Machine-learning estimates, not calculations

1. Fd-3m Bi2Ru2O7(111) on R-3m Bi2GeTe4(0001): ML-predicted r²SCAN+rVV10 (remark: this method failed a lab check: work of separation) interfacial work of separation 0.55 J m⁻²
2. Ba₂MgWO₆(100)/BaMoO₄(001) stack: ML-predicted r²SCAN+rVV10 interfacial work of separation 1.09 J m⁻²